Estimates, from a fitted model

Columns: ML-estimated band gap [electron volts]; ML-estimated volume per atom [Å³]
La1.94Nd0.06CoTiO6 (space group P21/c) = 1.52 12.3
In0.99Ag0.01P = 1.37 25
Ba0.97Cr0.03ZnSnS4 = 2.70 27
SrAg2SnS4 = 1.59 24
Lu0.18Dy0.82VO4 = 3.66 13.4
Si0.53Ge0.47O2 (space group P41212) = 6.73 13.8
Zn0.85Mn0.15O = 3.25 12.2
Cu7GeIO5 (space group F-43m) = 1.94 14.3
RbH6 = 7.95 14.6
Tl4Sn(PbI4)3 = 1.95 41
BaAgAs3O9 = 3.43 14.5
SbIrSe = 1.05 19.6
In0.4Sb0.6GaCuS3.5 = 1.82 21
Ca(OH)I = 5.28 20
DyFSe (space group P4/nmm) = 2.39 18.7
Bi0.87Na0.13FeO3 = 2.09 12.8
O3Te2 (space group P-3m1) = 3.03 15.9
Sn0.93B0.07O2 = 3.89 11.7
Ga1.68Cu0.32Se2.65 = 1.83 24
Li5SiN3 = 4.16 8.8
LiFe2BiO5 = 1.83 12.0
Zn2Pr3Nb2.2Ta0.8O14 = 3.54 13.0
Ag2Yb2SiS6 = 2.09 21
TcYPO6 (space group P42nm) = 2.09 12.1